Machine-learning estimates, not calculations

Task: estimate the ML-predicted r²SCAN+rVV10 result for W(110) on W5Si3(101) (W5Si3 structure) (remark: this method has passed no lab check, and failed one on pairs that react).
Answer: separation work 5 J/m²